Predictions of a model fitted to DFT for real and hypothetical materials (not simulated directly)

Crystal; Space group; Method; Remark; Predicted bandgap [eV]
SrLiGeSbSe4; Cc, No. 9; ML-HSE06; -; 1.48
Cu3SeTe2; Cmcm; ML-HSE06; -; 0.00
SrLaRbSe3; Cmcm, No. 63; ML-HSE06; -; 2.98
BiBeGaS4; Imma, No. 74; ML-HSE06; -; 0.50
Cs3KNi2Sb2; R-3, No. 148; ML-HSE06; -; 1.22
molybdenum nitride trichloride; P-1, No. 2; ML-HSE06; -; 2.79
NaSr3NbO6; R-3c, No. 167; ML-HSE06; -; 4.95
BeSc2GeS6; P21/c; ML-HSE06; -; 2.45
CeMgRhB6; Pbam, No. 55; ML-HSE06; -; 0.00
PdInO2; R-3m, No. 166; ML-HSE06 with spin-orbit coupling; -; 0.06
KLaNiH6; F-43m, No. 216; ML-HSE06; -; 1.90
AgMg2GaSe4; I-42m, No. 121; ML-DD-r2SCANH with spin-orbit coupling; -; 3.06
Gd2YHO3ClF; P-3m1; ML-G0W0 with spin-orbit coupling; -; 5.65
LiH2; Fm-3m; ML-HSE06; -; 2.02
Ba3SrSc2Nb2O12; P42/mcm; an ML model of an optimally tuned hybrid with spin-orbit coupling; -; 4.55
RbCa2Y3In2Te8; C2/m, No. 12; ML-G0W0 with spin-orbit coupling; -; 1.37
K2Tl3PuO6; Pbcm, No. 57; ML-HSE06; -; 2.22
Ba16MnSn15O48; I4/m, No. 87; ML-HSE06; -; 2.82
Cs2Cu2PaSe4; C2/m, No. 12; ML-HSE06; -; 1.66
NaMnMo2O8; I-4, No. 82; ML-HSE06; -; 2.66
LaIn3Se2S4; Fm-3m; ML-HSE06; -; 1.43
Tl21CoMo7Br7F38; Cm, No. 8; ML-HSE06; -; 2.69
H2BPO5; P1; ML-HSE06; -; 8.56
PrV2(P2O7)2; P-1; ML-HSE06; 4f levels left out; 1.44